About these data: all values are estimated by a machine-learned model of the named method and are neither calculated nor measured. Some random noise has been added.

Entry for a pair of adjacent defects in SiGe comprising the Nb interstitial and one Pt atom in place of a host Ge atom: surrogate HSE06 binding energy (energy released when two neutral defects form a neutral pair) = 1.9 eV.
As for the Rh(111)/Li2CO3(001) (zabuyelite structure) interface with 6.1 N atoms per square nanometre (remark: not checked against measurements), the relaxed adhesion energy (work per area to split the interface, minimized over which surface keeps the impurity) with surrogate r2SCAN comes out at 0.1 J/m2.
[surrogate r2SCAN] The impurity-modified work of separation for the Cu(111)/MoSi-ended A15-type Mo3Si(001) interface with a sheet density of 7.4e14 F atoms per cm² (remark: not checked against measurements) is 0.5 J/m².
The surrogate HSE06 value of the binding energy (energy released when two neutral defects form a neutral pair) for Mg occupying one Sn site in the first coordination shell of P on the Sn sublattice in SnO (P4/nmm) is 0.7 eV.
Estimated pair dissociation energy (energy needed to split the neutral pair into isolated neutral defects) for the Mn_i defect next to the Zn_i defect in rutile TiO2 (surrogate HSE06): 0.08 eV.
In the surrogate HSE06 description of one W atom in an interstitial position added to a vacancy with one Mg on neighbouring lattice sites in germanium, the neutral-interstitial binding energy is 2.1 eV.
Surrogate HSE06 | Ni on the Al sublattice next to the B interstitial in zinc-blende AlAs (remark: all defects neutral) | defect-defect binding energy | 3.1 eV
Checked the surrogate HSE06 pair binding energy (neutral charge states, negative if unbound) for the first-neighbour pair formed by Br at a site normally held by As and an interstitial Cr atom in AlAs and got 0.48 eV.
The surrogate r2SCAN+rVV10 value of the relaxed work of separation (impurity left on the energetically preferred surface) for TiO2(110) (rutile structure) coated with Al(001), with H at 0.92 monolayer coverage at the boundary (remark: this method failed a lab check: a work of adhesion's change between two substrates) is 1.1 J/m2.
Evaluating the segregation energy per atom (most stable interface position minus a position inside the semiconductor) for the P_Si substitutional defect at the interface that Si(110) forms with Ti (hcp) (remark: an idealized interface) with surrogate r2SCAN gives about -1.6 eV.
Surrogate r2SCAN | an extra Mn atom between lattice sites at the boundary between Si(110) and a film of Os (remark: an idealized interface) | segregation energy (best interface site versus semiconductor bulk, negative values favour pile-up) | about -2.12 eV
With exchange and correlation described by surrogate HSE06, the neutral complex binding energy for substitutional N on the Ge site as a nearest neighbour of the Al-on-Si substitution in SiGe (F-43m) is 1.40 eV.
Method: surrogate HSE06; property: neutral binding energy (referenced to the two isolated neutral defects, positive if pairing is favoured); structure: the nearest-neighbour pair of interstitial Ag and N on the Ge sublattice in Ge; value: 1.07 eV.
If surrogate r2SCAN is used for an overlayer of Nb(110) on Si-ended X1 oxyorthosilicate-type La2SiO5(010) with 8.9 atoms/nm² of Al at the buried interface (remark: not checked against measurements), the resulting relaxed work of adhesion is about 1.1 J/m2.
[surrogate r2SCAN] The dopant segregation energy for the Zr5Ge3 (Mn5Si3 type)/Si(110) heterointerface hosting an extra Co atom between lattice sites (remark: an idealized interface) is -1.9 eV.
The value we adopt for the surrogate HSE06 attachment energy (one extra neutral interstitial joining a neutral cluster, positive if bound) of an interstitial C atom held at a cluster of one In substituted next to a vacancy in germanium is 4.1 eV.
The predicted overall binding energy for the Bi2CV cluster in silicon (remark: all defects neutral), using surrogate HSE06, is 4.3 eV.
The segregation energy (final minus initial energy as the dopant leaves the semiconductor interior for the best interface site) obtained with surrogate r2SCAN for the Hf4CuSi4/Si(001) interface with a single As atom replacing Si (remark: an idealized interface) is about -1.12 eV.
